According to ML-DFT (r2SCAN), CaTi4O9 (space group P4/n) has a static dielectric constant ε0 of 12.